Estimates for ideal, clean interfaces

According to surrogate r2SCAN+rVV10, A15 W(111) on top of PbF$_{2}$(111) (remark: this method failed a lab check: work of separation) has a work of separation (WoS) of 1.7 J/m^2.

According to surrogate r2SCAN+rVV10, P213 CoSi(110) on Fd-3m Si(110) (remark: this method failed a lab check: work of separation) has a work of separation (WoS) of 2.4 J/m^2.

At the surrogate r2SCAN+rVV10 level, P-6m2 WC(10-10) on Fm-3m Co2FeAl(100) shows a work of separation (WoS) of 6 J/m^2.

According to surrogate r2SCAN+rVV10, Rh(001)/SnO$_{2}$(101) (remark: this method failed a lab check: a work of adhesion's change between two substrates) has an interfacial cleavage energy of 2.4 J/m^2.

At the surrogate r2SCAN+rVV10 level, Ni$_{2}$Si(100) on top of V$_{3}$Sb(110) shows a work of separation (WoS) of 5.2 J/m^2.

At the surrogate r2SCAN+rVV10 level, Mo$_{2}$C(101) on top of Mg(10$\bar{1}$1) shows a work of separation (WoS) of 2.9 J/m^2.

At the surrogate r2SCAN+rVV10 level, Cmcm ScGe2(010) on I41/amd ThCl4(001) (remark: this method failed a lab check: work of separation) shows a work of separation (WoS) of 1 J/m^2.

According to surrogate r2SCAN+rVV10, Zr(0001)/TaN-ended ε-TaN-structured TaN(11$\bar{2}$1) (remark: this method has passed no lab check, and failed one on pairs that react) has an interfacial cleavage energy of 4.2 J/m^2.

At the surrogate r2SCAN+rVV10 level, Ir(110) on top of CaSnF$_{6}$(01$\bar{1}$2) (remark: this method failed a lab check: work of separation) shows a work of separation (WoS) of 0.7 J/m^2.

According to surrogate r2SCAN+rVV10, Mg(0001)/rock salt-structured TaN(110) (remark: this method has passed no lab check, and failed one on pairs that react) has an interfacial cleavage energy of 2.5 J/m^2.

At the surrogate r2SCAN+rVV10 level, SrPd$_{2}$(111) on top of SiC$_{2}$N$_{4}$(111) (remark: this method failed a lab check: work of separation) shows a work of separation (WoS) of 1.5 J/m^2.

According to surrogate r2SCAN+rVV10, V$_{2}$GaC(10$\bar{1}$0) on top of TiN(100) has a work of separation (WoS) of 1.1 J/m^2.

At the surrogate r2SCAN+rVV10 level, Ni$_{3}$Ge(100) on top of ZnV$_{2}$O$_{6}$(10$\bar{1}$) (remark: this method failed a lab check: work of separation) shows a work of separation (WoS) of 1.9 J/m^2.

According to surrogate r2SCAN+rVV10, Al3Sc(111) on TiSi2(010) (C54 structure) (remark: this method has passed no lab check, and failed one on pairs that react) has an interfacial cleavage energy of 2.7 J/m^2.

At the surrogate r2SCAN+rVV10 level, A15 W(110) on top of AgSbF$_{6}$(110) (remark: this method failed a lab check: work of separation) shows a work of separation (WoS) of 3.3 J/m^2.

According to surrogate r2SCAN+rVV10, Hf(0001)/NiSi(210) (remark: this method has passed no lab check, and failed one on pairs that react) has an interfacial cleavage energy of 3.8 J/m^2.

At the surrogate r2SCAN+rVV10 level, FeNi$_{3}$(100) on top of CuAu(110) shows a work of separation (WoS) of 3.5 J/m^2.

According to surrogate r2SCAN+rVV10, NdZn(111) on top of Cr$_{2}$O$_{3}$(0001) (remark: this method failed a lab check: work of separation) has a work of separation (WoS) of 3.4 J/m^2.

According to surrogate r2SCAN+rVV10, Tc(0001) on top of Li(110) has a work of separation (WoS) of 2.3 J/m^2.

According to surrogate r2SCAN+rVV10, PtSn$_{2}$(110) on top of YScO$_{3}$(001) (remark: this method failed a lab check: work of separation) has a work of separation (WoS) of 0.9 J/m^2.

At the surrogate r2SCAN+rVV10 level, cubic TaN(100) on top of Ti$_{3}$AlN(110) shows a work of separation (WoS) of 3.8 J/m^2.

At the surrogate r2SCAN+rVV10 level, Mo$_{2}$N(001) on top of NdPdBi(100) (remark: this method failed a lab check: work of separation) shows a work of separation (WoS) of 2.1 J/m^2.

According to surrogate r2SCAN+rVV10, P63/mmc Os(10-11) on R-3 CaPdF6(01-12) (remark: this method failed a lab check: work of separation) has a work of separation (WoS) of 3.1 J/m^2.

At the surrogate r2SCAN+rVV10 level, CdCl$_{2}$(0001) on top of AlF$_{3}$(11$\bar{2}$0) shows a work of separation (WoS) of 0.1 J/m^2.